Surrogate-model predictions

ML-predicted HSE06 gives a Cr_i interstitial beside a Hf atom occupying a Ga site in monoclinic Ga2O3 a neutral-state association energy of 0.13 eV. ML-predicted HSE06 gives substitutional Sn on the Al site next to Ni occupying one Al site in α-Al2O3 (space group R-3c) a fixed-charge binding energy (q = -4) of -0.17 eV. surrogate r2SCAN predicts that Sb_int^+1 in zinc-blende AlAs has a migration barrier of 1.05 eV. ML-estimated HSE06 gives the Te-on-Si substitution and Mn at an interstitial site side by side in diamond cubic Si (space group Fd-3m) (remark: shallow levels aren't counted) a +2/+1 transition level relative to the CBM (downward) of 0.84 eV. surrogate HSE06 gives a complex of the F_i defect and interstitial N at nearest-neighbour separation in germanium a binding energy, neutral complex from neutral partners of 1.59 eV. surrogate HSE06 predicts that one Zn atom in place of a host Al atom immediately neighbouring one Be atom in an interstitial position in wurtzite AlN (space group P63mc) (remark: shallow levels aren't counted) has a transition level above valence band (+1/-1) of 4.53 eV. ML-HSE06 gives a complex of cadmium in place of one germanium atom and an extra, interstitial hydrogen atom in alpha-quartz GeO2 (space group P3121) (remark: shallow levels aren't counted) a position of the +1/0 level above the VBM of 1.17 eV. ML-r2SCAN predicts that interstitial calcium diffusion in ZrSiO4 (space group I41/amd) (zircon-type, charge +2) has a migration barrier of 0.25 eV. ML-estimated HSE06 gives Ta on Hf's site next to W on Hf's site in polar orthorhombic HfO2 a binding energy (positive if they attract) (between neutral defects) of 0.24 eV. estimated HSE06 gives a nearest-neighbor pair of magnesium at a silicon site and germanium in place of one carbon atom in 3C-SiC (remark: shallow levels aren't counted) a +2/+1 level relative to the VBM of 0.28 eV. ML-estimated HSE06 predicts that Be on In's site next to Li on In's site in In0.5Ga0.5As, with In and Ga in alternate (001) planes (the real alloy is mostly random) has an energy released by the reaction Be_In(-1) + Li_In(0) → Be_In–Li_In(-1) of 0.07 eV. ML-estimated HSE06 predicts that the As_C-Ga_C complex in diamond has a Fermi-level-dependent binding energy at the conduction band's bottom of -0.47 eV. ML-predicted HSE06 gives Mo on In's site next to interstitial Li in bixbyite In2O3 (space group Ia-3) (remark: shallow levels aren't counted) a transition level below conduction band (+3/+2) of 0.61 eV. ML-predicted HSE06 gives Co interstitial in the +1 charge state in ZnSe (space group F-43m) (zinc-blende) a kinetic barrier to long-range diffusion of 0.47 eV. surrogate HSE06 predicts that the As_In-Ni_i complex in zinc-blende InP has a complex binding energy for total charge +1 of 0.36 eV. ML-HSE06 predicts that a vacancy of Si next to interstitial K in α-quartz SiO2 has an energy gain upon v_Si(-3) + K_i(+1) → v_Si–K_i(-2) of 5.12 eV. estimated HSE06 predicts that a complex of a Cl_As substitution and an extra, interstitial sodium atom in zinc-blende GaAs (space group F-43m) has a pair binding energy for a Fermi level at the conduction band's bottom of 0.39 eV. ML-HSE06 predicts that the Na_Ga-S_P complex in zinc-blende GaP (space group F-43m) has a binding energy (positive if they attract) (between neutral defects) of 3.04 eV. ML-r2SCAN predicts that the +1 state of Au_i in LaAlO3 (space group R-3c) (rhombohedral) has a diffusion barrier of 1.16 eV. surrogate HSE06 predicts that titanium replacing a zirconium atom beside sodium on the zirconium site in HfZrO4 (space group Pc) (an ordered alloy) has a binding energy of the -3 complex of 0.34 eV. ML-estimated HSE06 gives an Y_Ti substitution beside arsenic substituting for titanium in anatase (TiO2) a E_B (neutral) of 2.82 eV. ML-predicted HSE06 predicts that the F_S-Se_S pair in bulk 2H-MoS2 (remark: shallow levels aren't counted) has a transition level above valence band (+1/0) of 0.54 eV. ML-estimated HSE06 predicts that the 1NN complex of Sn at a site normally held by In with the K_In substitutional defect in crystalline InGaZnO4, with Ga and Zn ordered in rows (remark: shallow levels aren't counted) has a transition level above valence band (+2/+1) of 0.04 eV. ML-estimated HSE06 predicts that Al on Zr's site next to a vacancy of Zr in monoclinic ZrO2 (space group P21/c) has a binding energy (positive if they attract) (between neutral defects) of 1.09 eV. surrogate HSE06 predicts that interstitial F and Si on the N sublattice on neighbouring sites in wurtzite GaN (remark: shallow levels aren't counted) has a transition level above valence band (0/-1) of 2.12 eV. estimated HSE06 predicts that interstitial Na paired with an extra, interstitial Ni atom in rutile SnO2 (space group P42/mnm) has a fixed-charge binding energy for Na_i(+1) + Ni_i(+1) → Na_i–Ni_i(+2) of -0.28 eV. ML-HSE06 gives Pd(i)^+1 in bulk hexagonal BN a diffusion barrier of 0.3 eV. ML-HSE06 gives a single H interstitial and an extra Ni atom between lattice sites on neighbouring sites in MgO (space group Fm-3m) a neutral binding energy of 1.09 eV. ML-HSE06 gives interstitial Ni and Ba substituting for Y on neighbouring sites in cubic Y2O3 (space group Ia-3) a complex binding energy for total charge +1 of 0.83 eV. surrogate HSE06 predicts that a nearest-neighbor pair of an extra, interstitial N atom and substitutional F on the O sublattice in hexagonal La2O3 has a binding energy of the complex formed via F_O(+1) + N_i(+3) → F_O–N_i(+4) of -0.17 eV. estimated HSE06 gives substitutional Re on the W sublattice next to a vacancy on the S site in bulk 2H-WS2 (remark: shallow levels aren't counted) a +1/0 thermodynamic level (from VBM) of 0.22 eV. surrogate HSE06 predicts that interstitial C atoms, q = +2 in BeO (space group P63mc) (wurtzite) has a migration barrier of 1.78 eV.